# ML estimates for possibly hypothetical materials (not simulated directly)

With ML-r2SCAN, we obtain for monoclinic V2Te2Se9 (Cc) a largest longitudinal component of the piezoelectric stress tensor in any direction of 0.93 C/m². With ML-r2SCAN, we obtain for monoclinic SbP3Se9 (Cc) a largest longitudinal component of the piezoelectric stress tensor in any direction of 0.38 C/m². With ML-r2SCAN and HSE06, we obtain for cubic CrSbS (P213) a largest longitudinal component of the piezoelectric stress tensor in any direction of 0.05 C/m². With ML-r2SCAN, we obtain for MgBON (Pmc21) a largest longitudinal component of the piezoelectric stress tensor in any direction of 1.60 C/m². With ML-r2SCAN, we obtain for tetragonal CuBe2InS4 (I-42m) a largest longitudinal component of the piezoelectric stress tensor in any direction of 0.14 C/m². With ML-r2SCAN+rVV10 and r2SCAN, we obtain for trigonal PbCu2SiSe4 (P3121) a largest longitudinal component of the piezoelectric stress tensor in any direction of 0.33 C/m². Calculations on cubic Li2AgAs (F-43m) with ML-r2SCAN yield a largest longitudinal component of the piezoelectric stress tensor in any direction of 0.04 C/m². Calculations on C24H20BCs (I-42m) with ML-r2SCAN+rVV10 and r2SCAN yield a largest longitudinal component of the piezoelectric stress tensor in any direction of 0.04 C/m². With ML-r2SCAN+rVV10 and r2SCAN, we obtain for tetragonal AgMg2AlS4 (I-42m) a largest longitudinal component of the piezoelectric stress tensor in any direction of 0.32 C/m². With ML-r2SCAN+rVV10 and r2SCAN, we obtain for tetragonal Al10Cd2Hg3Se20 (P-42m) a largest longitudinal component of the piezoelectric stress tensor in any direction of 0.26 C/m². Calculations on orthorhombic bismuth indate (Pna21) with ML-r2SCAN yield a largest longitudinal component of the piezoelectric stress tensor in any direction of 3.06 C/m². Calculations on triclinic Zr11VO24 (P1) with ML-r2SCAN+U and HSE06 yield a largest longitudinal component of the piezoelectric stress tensor in any direction of 0.54 C/m². Calculations on trigonal BaSrIrPtSeO9 (P312) with ML-r2SCAN and HSE06 yield a largest longitudinal component of the piezoelectric stress tensor in any direction of 0.17 C/m². Calculations on monoclinic W2SeO3 (Pm) with ML-r2SCAN+rVV10 and r2SCAN yield a largest longitudinal component of the piezoelectric stress tensor in any direction of 0.40 C/m². Calculations on triclinic hafnium germanate (P1) with ML-r2SCAN yield a largest longitudinal component of the piezoelectric stress tensor in any direction of 0.76 C/m². Calculations on tetragonal MgZnGeS4 (I-4) with ML-r2SCAN+rVV10 and r2SCAN yield a largest longitudinal component of the piezoelectric stress tensor in any direction of 0.21 C/m². With ML-r2SCAN and HSE06, we obtain for orthorhombic SrZnTe2O7 (Ama2) a largest longitudinal component of the piezoelectric stress tensor in any direction of 0.43 C/m². Calculations on tetragonal K2Pm2SiGeSe8 (P-4m2) with ML-r2SCAN+rVV10 and r2SCAN yield a largest longitudinal component of the piezoelectric stress tensor in any direction of 0.46 C/m². With ML-r2SCAN, we obtain for SrBaTi2N4 (P4mm) a largest longitudinal component of the piezoelectric stress tensor in any direction of 1.01 C/m². Calculations on triclinic NiTa3(PO4)6 (P1) with ML-r2SCAN+U and HSE06 yield a largest longitudinal component of the piezoelectric stress tensor in any direction of 0.39 C/m². With ML-r2SCAN+U and HSE06, we obtain for triclinic Ti11VO24 (P1) a largest longitudinal component of the piezoelectric stress tensor in any direction of 1.02 C/m². Calculations on cubic Mg8SbAs7 (F-43m) with ML-r2SCAN yield a largest longitudinal component of the piezoelectric stress tensor in any direction of 0.10 C/m². With ML-r2SCAN+rVV10 and r2SCAN, we obtain for BiP2S4 (P1) a largest longitudinal component of the piezoelectric stress tensor in any direction of 1.80 C/m². With ML-r2SCAN, we obtain for Ba3Yb4O9 (R32) a largest longitudinal component of the piezoelectric stress tensor in any direction of 0.11 C/m².